Approximate values from a learned model for real and hypothetical materials.

an ML model of a learned potential run on a-GaGeS8 finished: density = 2.4 g/cm³
an ML model of a learned potential run on a-Si29.5La5.2O62N3.3 finished: density = 2.9 g/cm³
an ML model of a learned potential run on amorphous Ti-doped Y2O3 (19 cation % Ti) finished: density = 4.8 g/cm³
an ML model of a learned potential run on amorphous Ta56Ge40Ti4 oxide finished: density = 5.2 g/cm³
an ML model of a learned potential run on a-Si24.4Al13.7O47N14.9 finished: density = 2.6 g/cm³
an ML model of a learned potential run on amorphous Y44Te35Al21 oxide finished: density = 4.7 g/cm³
an ML model of a learned potential run on a-Al26.3Si14.2O42.8N16.7 finished: density = 2.8 g/cm³
an ML model of a learned potential run on amorphous germanium-selenium-sulfur (26 at.% Ge, 67 at.% Se and 7 at.% S) finished: density = 3.8 g/cm³
an ML model of a learned potential run on amorphous germanium-tellurium-sulfur (17 at.% Ge, 58 at.% Te and 25 at.% S) finished: density = 4.7 g/cm³
an ML model of a learned potential run on a-Ti16.2Si12La10.4O40.6N20.9 finished: density = 4.6 g/cm³
an ML model of a learned potential run on amorphous Si51Al38Ti11 oxide finished: density = 2.5 g/cm³
an ML model of a learned potential run on a-Si31.6Y6.9O37.5N24 finished: density = 3.2 g/cm³